WSi2 on α-Ga2O3(11-20)
functional: ML-r2SCAN
interfacial energy γ: -0.4 J m⁻²

Sn(100)/In2O3(0001) (corundum structure) interface
functional: ML-r2SCAN+rVV10 with HSE06 band edges
n-type SBH: -0.5 eV

monolayer MoSe2 on Ti3C2Cl2
functional: ML-r2SCAN+rVV10
unrelaxed interfacial cleavage energy: 0.3 J m⁻²

Ge/SiGe (Ge fraction 0.4375), coherently strained to (110)-oriented GaAs
functional: ML-HSE06 + spin-orbit coupling
remark: this method failed a lab check
conduction band offset (Si0.5625Ge0.4375 relative to Ge): -0.2 eV

non-crystalline Mg26.7Sn11.1Zn6.7O55.6
functional: ML-r2SCAN+rVV10
remark: a learned potential made the glass
mass density (ρ): 4.7 g/cm3

RuBaSbO6 in P312, no. 149
functional: ML-r2SCAN
effective hole mass: 7 m₀

AlSb/In0.625Al0.375As0.8125Sb0.1875, coherently strained to (001)-oriented In0.125Al0.875Sb
functional: ML-HSE06 + spin-orbit coupling
remark: this method failed a lab check
valence band offset (AlSb relative to In0.625Al0.375As0.8125Sb0.1875): 0.0 eV

Au3Ni2As2 in P-1, no. 2
functional: ML-r2SCAN
plasma frequency: 4.1 eV

ordered Cd0.5Zn0.5Te in R3m, no. 160, Zn and Cd on each other's sites, charge: 0
functional: ML-r2SCAN+rVV10
formation energy of a close antisite pair: -0.1 eV

Be3Pt/a-Al2O3
functional: ML-r2SCAN
remark: a learned potential made the glass; this method failed a lab check
effective work function: 3.9 eV

Li2PbSnCl8 in P-1
functional: ML-HSE06
predicted E_gap: 3.4 eV

non-crystalline Zn26.2Ga16.3In2.7O54.8
functional: ML-r2SCAN+rVV10
remark: a learned potential made the glass
energy of formation from the elements: -1.7 eV per atom

TaCsTeO6 in P312, no. 149
functional: ML-r2SCAN+rVV10
average electron effective mass: 0.7 m₀

solid solution of gold in aluminum at a temperature of 800 K
functional: ML-r2SCAN
ΔG_seg (bulk → GB): -0.4 eV

Ag2MgCS4 in I-42m, (211) surface
functional: ML-r2SCAN
specific surface energy: 0.3 J m⁻²

(201)-oriented Os4VP2 surface in Pnnm, no. 58
functional: ML-r2SCAN
electron work function: 4.9 eV